Machine-learning estimates, not calculations

- 4H-SiC, interstitial Co atom directly beside Si at a site normally held by C: ML-estimated HSE06 (remark: shallow levels aren't counted) +1/0 thermodynamic level below the CBM 0.56 eV
- HfZrO4 (Pc), Si-on-Zr substitution with substitutional Li on the Hf site as its nearest neighbour, an ordered alloy: surrogate HSE06 (remark: shallow levels aren't counted) E_C − ε(0/-1) 4.31 eV
- monoclinic HfO2, nickel interstitial beside an yttrium atom occupying a hafnium site: ML-HSE06 (remark: shallow levels aren't counted) -2/-3 thermodynamic level below the CBM 0.04 eV